Neural-network predictions for real and hypothetical materials (not calculations)

Li2SiTeS2 (Cmc21), interstitial S, in the growth that favours it most by ML-r2SCAN+rVV10 with HSE06 band edges (remark: further charges may be stable) => E_form at the VBM (q = -1) 4.16 eV
S3Sc2 (No. 2), N_S center, in the growth environment that most promotes this defect by ML-r2SCAN with HSE06 band edges (remark: further charges may be stable) => E_form at the VBM (q = -1) 2.52 eV
MgCdTe2 (Cm), Sm on Mg's site, in the growth that favours it most by ML-r2SCAN+rVV10 with HSE06 band edges (remark: further charges may be stable) => E_form at the VBM (q = -1) 4.35 eV
BaNb2O6 (Pbam), interstitial H, in the growth that favours it most by ML-r2SCAN with HSE06 band edges (remark: further charges may be stable) => E_form at the VBM (q = -1) 5.32 eV
ordered In0.875Al0.125As (No. 216), Zn_In center, in the growth environment that most promotes this defect by ML-r2SCAN with HSE06 band edges (remark: further charges may be stable) => E_form at the VBM (q = -1) 0.61 eV
MgS4Sc2 thiospinel, Ho_Mg center, in the growth environment that most promotes this defect by ML-r2SCAN with HSE06 band edges (remark: further charges may be stable) => E_form at the VBM (q = -1) 4.57 eV
Ag3Se3TeV (No. 160), Va_V center, in the growth environment that most promotes this defect by ML-r2SCAN+rVV10 with HSE06 band edges (remark: further charges may be stable) => E_form at the VBM (q = -1) 2.35 eV
Ba2P3Zn2 (No. 12), Vac_P center, in the growth environment that most promotes this defect by ML-r2SCAN with HSE06 band edges (remark: further charges may be stable) => E_form at the VBM (q = -1) 1.98 eV
Lu2Se3 (No. 167), Vac_Se center, in the growth environment that most promotes this defect by ML-r2SCAN with HSE06 band edges (remark: further charges may be stable) => E_form at the VBM (q = -1) 4.98 eV
AuBaLaSe2Te (No. 63), H_i center, in the growth environment that most promotes this defect by ML-r2SCAN+rVV10 with HSE06 band edges (remark: further charges may be stable) => E_form at the VBM (q = -1) 2.79 eV
Mg2O3Zn (No. 164), N_O center, in the growth environment that most promotes this defect by ML-r2SCAN with HSE06 band edges (remark: further charges may be stable) => E_form at the VBM (q = -1) 5.05 eV
Al3RhO6 (R-3), Cl on O's site, in the growth that favours it most by ML-r2SCAN with HSE06 band edges (remark: further charges may be stable) => E_form at the VBM (q = -1) 8.88 eV